Approximate values: calculated results with some random noise added.

For the transition level (-/3-) above E_v of a complex of yttrium at the lanthanum position and a missing lanthanum atom in A-type La₂O₃ (remark: the host may rearrange around Y_La–v_La(-1)), approximate HSE06 yields 1.77 eV.
According to approximate r2SCAN, the acceptor level (0/-) above E_v for a complex of nitrogen at the oxygen position and a missing oxygen atom in alpha-quartz SiO₂ (remark: N_O–v_O(0) has rearranged away from the named sites) equals about 4.3 eV.
The approximate r2SCAN prediction for the transition level (+/-) above E_v of a complex of cadmium at the gallium position and fluorine at the nitrogen position in GaN is 2.5 eV.
In approximate r2SCAN, the double acceptor level (-/2-) above E_v associated with a complex of yttrium at the aluminum position and zirconium at the aluminum position in corundum (Al₂O₃) (remark: some electrons of Y_Al–Zr_Al(-2) may be the host's own) is about 7.3 eV.
The approximate r2SCAN prediction for the double acceptor level (-/2-) above E_v of a complex of gallium at the silicon position and scandium at the silicon position in 4H-SiC is about 0.7 eV.
Method: approximate r2SCAN; property: acceptor level (0/-) above E_v; structure: a complex of carbon at the nitrogen position and a missing nitrogen atom in β-Si₃N₄; value: about 3.02 eV.
What does approximate r2SCAN give for the transition level (4+/2+) above E_v of a complex of a missing oxygen atom and a missing oxygen atom in ordered Hf₀.₅Zr₀.₅O₂ (No. 7, ordered alloy phase)? 2.7 eV.
Evaluating the double donor level (2+/+) above E_v for C on Al's site next to Cl on O's site in α-Al2O3 (R-3c) (remark: C_Al–Cl_O can rearrange into a lower defect) with approximate HSE06 gives about 4.02 eV.
For a complex of lithium at the zinc position and sulfur at the oxygen position in ZnO, we find the approximate PBE0 transition level (+/-) above E_v to be about 1.1 eV.
